At the ML-PBE0 level, Ca2RuO6 [No. 136] shows a static εr of 21.7. According to ML-r2SCAN, SnTe3Pb2O12 [Pm] has a static εr of 25.2. At the ML-r2SCAN and r2SCAN+rVV10 level, CuGa5S8 [No. 111] shows a static εr of 9.1. At the ML-r2SCAN, with HSE06's ε∞ level, LiSiON [No. 35] shows a static εr of 6.8. According to ML-PBEsol+U, Ba2Cu3Cl12 [P-1] has a static εr of 11.1. At the ML-PBEsol+U level, Zn2Cu3O4Br2 [I4/mmm] shows a static εr of 8.7. According to ML-r2SCAN, with HSE06's ε∞, RbNa2TaRe2O11 [I-42m] has a static εr of 7.1. According to ML-r2SCAN and r2SCAN+rVV10, Bi3SbSe6 [No. 8] has a static εr of 66. According to ML-HSE06, Ba4SiWO9 [No. 15] has a static εr of 20.1. According to ML-r2SCAN+U+rVV10 and HSE06, Cs2NaVCl6 [No. 225] has a static εr of 5.98. At the ML-r2SCAN level, TlErSe2 [No. 166] shows a static εr of 21.9. According to ML-HSE06, Ac3TaO7 [No. 54] has a static εr of 30.7. According to ML-r2SCAN+U and HSE06, Ba3LuRu2O9 [No. 194] has a static εr of 24.1. According to ML-r2SCAN, Ga2AsS4 [No. 126] has a static εr of 17.3. At the ML-r2SCAN and HSE06 level, CaCuSn4O10 [No. 130] shows a static εr of 14.2. According to ML-r2SCAN, Nd4TeSe5 [P21/m] has a static εr of 18.6. At the ML-r2SCAN level, C17H21N [P-1] shows a static εr of 3.69. According to ML-r2SCAN and HSE06, BaSrGe2Ru2O10 [No. 8] has a static εr of 14.9. According to ML-r2SCAN+U and HSE06, LiCo4AlO8 [No. 4] has a static εr of 9.3. According to ML-HSE06, KLa2NbSe6 [No. 12] has a static εr of 20.4. At the ML-r2SCAN level, CaHo2ZrN4 [No. 121] shows a static εr of 23.7. At the ML-r2SCANh level, MgZnAu4Zr2N8 [P-4] shows a static εr of 16.6. At the ML-HSEsol level, Zn2Ga4SiGe3As10 [No. 82] shows a static εr of 13.7. At the ML-r2SCAN level, Ba2NdAlS5 [No. 4] shows a static εr of 13.7. At the ML-r2SCAN level, SrSnSb2 [No. 122] shows a static εr of 24.4. According to ML-r2SCAN+U and HSE06, Mg14ZnNiO16 [No. 25] has a static εr of 10.4. At the ML-r2SCAN level, CsRbIn3Ir2O11 [C2/m] shows a static εr of 13.9. At the ML-r2SCAN level, Nb2Pt2GaSb [I-42d] shows a static εr of 26.1. At the ML-r2SCAN level, RaZn2P2 [No. 139] shows a static εr of 26.2. At the ML-r2SCAN, with HSE06's ε∞ level, LiO3 [No. 44] shows a static εr of 7.6. According to ML-r2SCANh, U3In2W4O24 [No. 150] has a static εr of 10.8. According to ML-r2SCAN and r2SCAN+rVV10, KCdSb [No. 62] has a static εr of 17.4.